ML-r2SCAN+rVV10 gives a trirutile ZnSb2O6 (100)/tetragonal AgLaOS (001) stack (remark: this method failed a lab check) an interface separation energy of 0.8 J/m2.
ML-r2SCAN gives the Mg-Pd-Au compound Mg4Pd7Au (P-1, No. 2) an E_f of -0.6 eV per atom.
ML-r2SCAN+rVV10 gives a tetragonal CuAl2 (110)/cubic MgAu (100) stack (remark: this method failed a lab check) an interface separation energy of 2.4 J/m2.
ML-HSE06 gives zinc lanthanum tantalum oxide (Zn2LaTaO6) (C2/m, No. 12) a high-frequency dielectric constant of 4.0.